ML estimates (not first-principles results).

film of Pnma YAlO3 (100) on Fd-3m Ge (100) by ML-r²SCAN+rVV10 with HSE06 band edges → valence band offset of YAlO3 with respect to Ge -4.35 eV
Fm-3m Rb2Te(111) on Pnnm RuP2(101) by ML-r²SCAN+rVV10 with HSE06 band edges → valence band offset of Rb2Te with respect to RuP2 -0.80 eV
film of Fddd RuGa2 (001) on P-4m2 HgCdTe2 (001) [zincblende (100)] by ML-r²SCAN+rVV10 with HSE06 band edges → valence band offset of RuGa2 with respect to HgCdTe2 0.97 eV
film of Fm-3m Li2Te (111) on Pnma SrHfO3 (010) by ML-r²SCAN+rVV10 with HSE06 band edges → valence band offset of Li2Te with respect to SrHfO3 2.66 eV
film of P-4m2 InGaP2 (112) [zincblende (110)] on P-3m1 Ba3MgNb2O9 (01-11) by ML-r²SCAN+rVV10 with HSE06 band edges → valence band offset of InGaP2 with respect to Ba3MgNb2O9 2.51 eV
film of P4_2/nmc ZrO2 (100) on R-3m Bi2Te2S (0001) by ML-r²SCAN+rVV10 with HSE06 band edges → valence band offset of ZrO2 with respect to Bi2Te2S -1.58 eV
film of P2/c Lu2WO6 (001) on F-43m GaP (110) by ML-r²SCAN+rVV10 with HSE06 band edges → valence band offset of Lu2WO6 with respect to GaP -3.19 eV
film of F-43m YPtSb (110) on Cmcm BaPdS2 (110), coincidence cell 2 by ML-r²SCAN+rVV10 with HSE06 band edges → valence band offset of YPtSb with respect to BaPdS2 1.30 eV
film of C222_1 Y3TaO7 (010) on P6_3mc ZnO (11-20) by ML-r²SCAN+rVV10 with HSE06 band edges → valence band offset of Y3TaO7 with respect to ZnO 0.37 eV
film of C2/c Bi2Se3O10 (11-1) on Fm-3m HfO2 (110) by ML-r²SCAN+rVV10 with HSE06 band edges → valence band offset of Bi2Se3O10 with respect to HfO2 -0.46 eV
Fm-3m LiF(100) on P42/mnm Bi2MgO6(101) by ML-r²SCAN+rVV10 with HSE06 band edges → valence band offset of LiF with respect to Bi2MgO6 -2.22 eV
film of Fd-3m C (111) on I4/mmm Sr2TiO4 (001) by ML-r²SCAN+rVV10 with HSE06 band edges → valence band offset of C with respect to Sr2TiO4 0.82 eV